Within ML-r²SCAN+rVV10, AlCdGeInN4 in No. 7 is found to have an effective mass of a hole (m*_h) of 1.49 m_0.